Predictions of a model fitted to DFT (not simulated directly).

Li2LaCu9 (R-3m) by ML-r2SCAN => mean sound speed 2.47 km/s